Estimated by a model fitted to DFT

baddeleyite (ZrO2), Nb on Zr's site next to Zr on O's site; ML-estimated HSE06 (remark: shallow levels aren't counted); (+2/+1) level measured from the valence band maximum 3.46 eV
monoclinic HfO2 (space group P21/c), Ti_Hf-K_i pair; ML-estimated HSE06 (remark: shallow levels aren't counted); ε(+1/0) referenced to the valence band edge 3.38 eV